# Learned estimates of DFT results for possibly hypothetical materials (not calculations)

When the (110) surface of Cd2BeTe3 in Cmc21 (from the bulk band edges) is calculated with ML-r2SCAN+rVV10, the CBM depth below vacuum is 3.50 eV.